(1 0 4) SO<sub>2</sub> surface (space group No. 92)
functional: ML-r2SCAN+rVV10
ionization energy: 7.7 eV